Estimates, from a fitted model

ML-estimated energy gap [eV]:
Pb2Te3: 0.24
CeTmSe0.45S2.55: 1.53
SrLaCrB2Se7: 1.40
Zn0.98Zr0.02O: 3.33
Sr2HN: 1.88
Cs2LiLaF6: 9.61
Cd0.75In1.35Al0.75Ag0.2Te4: 1.30
RbBa2FeO4 [Pmn21]: 2.72
PI0.96Br0.04O: 2.69
Bi2Se2.96S0.04: 0.37
BaNa1.4SiAg0.6Se4: 2.69
K2CuGeO4: 2.62
Ag2TeI2F4: 2.36
InH9N3F3: 5.54
Nd0.1Tb0.9N: 1.42
Zr0.4Hf0.6N1.96: 1.98
Ti0.16Sn0.84NHO3: 3.31
CaGa2GeSe6: 2.34
K2Na2SiS4: 3.78
Ne0.97Ir0.03: 15.84
GaTlO2: 3.16
Li2ZnSn3O8: 3.88
GaTi4S8 [F-43m]: 0.32
Ho4Ni3O10: 0.81